Estimates, from a fitted model

# ML-estimated bulk modulus [GPa]; ML-estimated Debye characteristic temperature [K]; ML-estimated thermal conductivity [W m⁻¹ K⁻¹]; ML-estimated atomic volume [Å³]
EuO<sub>6</sub>: 28.6 240 1.9 14.48
Al<sub>0.7</sub>Ga<sub>0.3</sub>H<sub>3</sub>: 20.6 470 5.4 10.89
ZrZnF<sub>6</sub>: 13.5 310 2.7 14.83
Li<sub>6</sub>Cr<sub>4</sub>Cd<sub>3</sub>Hg<sub>2</sub>S<sub>14</sub>: 49.5 260 1.1 20.1
orthorhombic GeCW [Cmcm]: 264 540 34 12.12
SbSi2HO6: 37.0 370 2.2 12.65
NiAg<sub>2</sub>TeS: 64 160 1.8 19.37
Cu<sub>0.21</sub>Te<sub>2</sub>Pd<sub>0.79</sub>: 63 210 15 24.1